Estimated by a model fitted to DFT

1. Ag(001)/NiGe(210): ML-predicted r2SCAN+rVV10 (remark: this method has passed no lab check, and failed one on pairs that react) interfacial work of separation 1.88 J/m^2
2. Ti5Si4(100)/LaSn3(111): ML-predicted r2SCAN+rVV10 interfacial work of separation 2.22 J/m^2
3. Pnma SnS(100) on P42/mnm ZnF2(110): ML-predicted r2SCAN+rVV10 interfacial work of separation 0.43 J/m^2
4. Ag(100)/CuAl(001): ML-predicted r2SCAN+rVV10 interfacial work of separation 2.66 J/m^2
5. CrB(111)/AgAuF4(110): ML-predicted r2SCAN+rVV10 (remark: this method failed a lab check: work of separation) interfacial work of separation 1.36 J/m^2
6. I4/mmm WSi2(001) on P4/mmm BaNb7O9(001): ML-predicted r2SCAN+rVV10 interfacial work of separation 1.52 J/m^2
7. InN(10-10)/cubic ZnS(110): ML-predicted r2SCAN+rVV10 interfacial work of separation 0.92 J/m^2
8. P6/mmm TiB2(10-11) on Fd-3m Ti2C(110): ML-predicted r2SCAN+rVV10 interfacial work of separation 4.42 J/m^2